Estimates, from a fitted model

Columns: ML-estimated ε_∞; ML-estimated thermal conductivity k [W/m·K]; ML-estimated melting point [K]
Sn2Sb2Te4Se | 37.3 0.479 825
Nb3Al5O15 | 3.93 3.53 1988
TlAg4I5 | 5.2 0.187 657
P4/mmm IAu3 | 7.6 15.8 893
Mg3AsCl3 | 4.12 2.29 1217
I-4 InSiAgSe4 | 6.7 0.73 1076
ClF (chlorine monofluoride) | 2.95 1.77 176
Cl3N | 3.45 1.58 192
BaHf0.2Zr1.8PbO6 | 5.01 1.76 2073
Sr0.2Ba0.8LaGaO4 | 4.04 2.01 1868
Pd2CI5 | 6.6 1.08 509
P3_1 BaCu2PbS4 | 7.4 0.88 1070
Fd-3m Mg0.03Nb1.97O6.39Pb1.83 | 6.0 1.24 1519
Sr2Pt3O8 | 4.90 6.5 1699
Mg1.5Zn0.5Ge | 16.2 3.78 1131
BaAg9Sb3N2O18 | 4.10 0.73 964
CaGd2O4 | 4.16 1.95 2340
EuPd3I3Cl6 | 5.3 1.00 660
Nb7BiO12 | 12.0 2.37 1895
Sr3Al2As4 | 8.0 1.90 1646
RbGeTaO5 | 3.42 1.90 1613
HoCd7O12 | 4.45 2.41 1378
In2SiS5 | 5.8 1.53 1306
Ce2Te2O7 | 4.14 1.85 1563
Cmcm Ta2FeS5 | 18.5 3.18 1490
Zn10CdGa3Ag3S17 | 5.4 1.47 1437
RbNb3NiO9 | 4.29 1.77 1771
Li3CoSe3 | 5.3 1.67 975
AgH (silver monohydride) | 7.6 3.47 696
AsVTeSe2 | 17.0 1.13 976
MgRuO4 | 9.0 5.2 1325
TlFeC4N4 | 3.40 2.13 666